A fitted model's guesses for real and hypothetical materials (not first-principles results)

* Er3NiGaS7 (space group P63, hexagonal), neutral V_S, S-rich limit: ML-r2SCAN+rVV10 formation enthalpy 2.79 eV
* Pd7InAl2 (space group I4/mmm, tetragonal), neutral V_Pd, Pd-rich limit: ML-r²SCAN formation enthalpy 1.29 eV
* CaZn5Sb4As4 (space group P-3m1, trigonal), neutral V_Sb, Sb-rich limit: ML-r²SCAN formation enthalpy 1.11 eV
* KPt2B (space group P4/mmm, tetragonal), neutral V_B, B-rich limit: ML-r²SCAN formation enthalpy 1.04 eV
* Hf4TaGa2Co2 (space group Pmm2), neutral Hf vacancy, Hf-rich: ML-r²SCAN formation enthalpy 2.81 eV
* Ta23N6 (space group Fm-3m, cubic), neutral V_Ta, Ta-rich limit: ML-r²SCAN formation enthalpy 1.61 eV
* CaAg2GeS4 (space group I-42m, tetragonal), neutral V_S, S-rich limit: ML-r²SCAN formation enthalpy 1.85 eV
* LaY7O12 (space group I212121), neutral La vacancy, La-rich: ML-r²SCAN formation enthalpy 13.29 eV